Estimates from a network trained on simulations for real and hypothetical materials.

glassy LaZrBaON (27.1 at.% La, 13.5 at.% Zr, 6.1 at.% Ba, 12.3 at.% O and 41 at.% N) | ML-r²SCAN+rVV10 (remark: a learned potential made the glass) | Young modulus 68 GPa
SmScHgTl (#216), (110)-oriented surface | ML-r2SCAN meta-GGA | work function φ 3.65 eV
double perovskite Sr2AlSbO6, (111)-oriented surface | ML-r2SCAN meta-GGA | surface energy σ 1.76 J/m²
glassy silicon titanium yttrium oxide (Ti/(Si+Ti+Y) = 0.24, Y/(Si+Ti+Y) = 0.24) | ML-r²SCAN+rVV10 (remark: a learned potential made the glass) | per-atom formation energy -3.27 eV/atom
ZnSb2Se4 (#166), (0001)-oriented surface | ML-r²SCAN+rVV10 | VBM depth below vacuum 5.39 eV
MgAlGe3 (#62) | ML-HSE06+D3 | estimated VBM–CBM gap 0.00 eV
Cu(001) on HfGeO4(001) (scheelite structure) | ML-r²SCAN+rVV10 with HSE06 band edges | n-type Schottky barrier height 1.74 eV
NiSi2 deposited on 6H-SiC(0001) | ML-r2SCAN meta-GGA | energy per unit interface area 1.57 J/m²
glassy N-Al (44 at.% Al, balance N, ρ = 2.236 g/cm³) | ML-r²SCAN+rVV10 (remark: a learned potential made the glass) | per-atom formation energy -1.31 eV/atom
monolayer ZrNCl on Ti(0001) | ML-r²SCAN+rVV10 | unrelaxed interfacial cleavage energy 1.57 J/m²
RbNaMgAt4 (#11) | ML-r²SCAN+rVV10 | CBM effective mass 0.252 m0
Ni2Ba2UTe5 (#12) | ML-r2SCAN meta-GGA (remark: without LO-TO splitting) | highest optical phonon frequency at Γ 198 cm^-1
glassy SiLaON (25 at.% Si, 11.2 at.% La, 57.4 at.% O and 6.4 at.% N) | ML-r²SCAN with HSE06's shift (remark: a learned potential made the glass; this method failed a lab check) | estimated band gap energy by the Tauc method 5.66 eV
Ag2HfGeO5 (Pbcn), (100) surface, from the bulk band edges | ML-r²SCAN+U | VBM depth below vacuum 6.20 eV
crystalline RuC on amorphous SiO2 | ML-r2SCAN meta-GGA (remark: a learned potential made the glass; this method failed a lab check) | effective metal work function 4.36 eV
R-3m Bi2Te3(0001) on P-3m1 AgScSe2(0001) | ML-r²SCAN+rVV10 (remark: this method failed a lab check) | work of separation W_sep 0.59 J/m²
Li2CoCl4 (#62) | ML-r²SCAN+U and HSE06 | ε(0) 7.7
Cu(100)–BiOBr monolayer interface | ML-r²SCAN+rVV10 with HSE06 band edges (remark: this method failed a lab check) | n-type Schottky barrier height -0.51 eV
film of α-Mg3Sb2(0001) on rhombohedral Ba2NF(10-14) | ML-r²SCAN+rVV10 with HSE06 band edges | VBO (Mg3Sb2 relative to Ba2NF) 1.18 eV
Ge2Se3S (#2) | ML-r²SCAN+rVV10 | hole effective mass mp* 1.61 m0
RbTaOBr4 (#5) | ML-r²SCAN+rVV10 | CBM effective mass 1.77 m0
Nd4MnOSe6 (#186) | ML-HSE06 hybrid DFT (remark: 4f levels left out) | estimated VBM–CBM gap 2.67 eV
film of c-BN(110) on monoclinic Ga2S3(010) | ML-r²SCAN+rVV10 with HSE06 band edges | VBO (BN relative to Ga2S3) -1.46 eV
ZnV3O(PO4)3 (#187), (0001)-oriented surface, from the bulk band edges | ML-HSE06 hybrid DFT | VBM depth below vacuum 6.81 eV